These calculated values have been blurred a little, so none is exact

[approximate HSE06] m-hafnium oxide, Y_Hf–S_O complex (remark: S_O–Y_Hf(+7) may not be converged; the host may rearrange around S_O–Y_Hf(+5); S_O–Y_Hf(+5) may not be converged; a level of S_O–Y_Hf may be missing): (+7/+5) CTL above the VBM = 0.68 eV